# Surrogate-model predictions (not first-principles results)

Formula & Space group & Theory & Resistivity times mean free path along best axis [×10⁻¹⁶ Ω m²] \\
\hline
SnMoGe3 & P63/mmc & ML-DFT-r2SCAN & 25.7 \\
Sr2RhZn & P21/m & ML-DFT-r2SCAN & 16.5 \\
Hf3Nb6InCu2 & P4/mmm & ML-DFT-r2SCAN & 9.9 \\
La3Al4Sn2 & C2/m & ML-DFT-r2SCAN & 24.7 \\
Mg8Rh2Fe & C2/m & ML-DFT-r2SCAN & 20.1 \\
La7YCu2Si15Rh14 & P4/nmm & ML-DFT-r2SCAN & 15.1 \\
Ta2Zn9In2Pt3 & P4/mmm & ML-DFT-r2SCAN & 15.4 \\
Ti3VS6 & P3m1 & ML-DFT-r2SCAN & 30.1 \\
ZrSeAs & Pnma & ML-DFT-r2SCAN & 19.6 \\
Hf10Mg3In2Fe5 & Cmmm & ML-DFT-r2SCAN & 21.4 \\
Ta2Nb5Pd6 & R-3m & ML-DFT-r2SCAN & 10.3 \\
BaZn8Cr12In4W3 & Pbam & ML-DFT-r2SCAN & 24.7 \\
Ba2Ho2TiSn6Ge & Cmmm & ML-DFT-r2SCAN & 24.7 \\
CaSr3Pd12 & P4/mmm & ML-DFT-r2SCAN & 14.0 \\
BaPt2In2 & P21/m & ML-DFT-r2SCAN & 13.6 \\
MoAuB2 & P3m1 & ML-DFT-r2SCAN & 9.7 \\
HfZrAs2 & P-3m1 & ML-DFT-r2SCAN & 22.1 \\
Ho2AuO2 & I4/mmm & ML-DFT-r2SCAN & 16.6 \\
HfPt8Cu2 & Ima2 & ML-DFT-r2SCAN & 13.3 \\
Ca2Zn & C2/m & ML-DFT-r2SCAN & 14.3 \\
ZrCoAl & Pnma & ML-DFT-r2SCAN & 15.9 \\
In2Ga6Au & P4/mmm & ML-DFT-r2SCAN & 8.5 \\
Sc6AlTe2 & P-62m & ML-DFT-r2SCAN & 20.6 \\
La2Sc6Co3Ni17 & C2/m & ML-DFT-r2SCAN & 19.2 \\